Approximate values from a learned model for possibly hypothetical materials.

| Compound | Functional | Remark | Work of separation [J/m2] |
|---|---|---|---|
| Al-ended aluminium diboride-type AlB₂(0001) with a Cu(001) overlayer | ML-r²SCAN+rVV10 | this method failed a lab check | 3.20 |
| B-type pentoxide-type Ta₂O₅(111) with an AgMg(110) overlayer | ML-r²SCAN+rVV10 | this method failed a lab check | 1.08 |
| tugarinovite-type MoO₂(010) with a Pb(111) overlayer | ML-r²SCAN+rVV10 | this method failed a lab check | 0.54 |
| cubic perovskite-type KTaO₃(110) with a Na(110) overlayer | ML-r²SCAN+rVV10 | this method failed a lab check | 0.88 |
| CuPd(110) on TiSi(001) (FeB structure) | ML-r²SCAN+rVV10 | this method failed a lab check | 3.63 |
| rock salt-type ZrN(001) with an Ir(001) overlayer | ML-r²SCAN+rVV10 | this method failed a lab check | 4.26 |
| Al(001) on Al-ended Ti2AlN(0001) (211 MAX structure) | ML-r²SCAN+rVV10 | this method failed a lab check | 2.26 |
| Re(0001) on Sr-ended SrVO3(001) (cubic perovskite structure) | ML-r²SCAN+rVV10 | this method failed a lab check | 1.13 |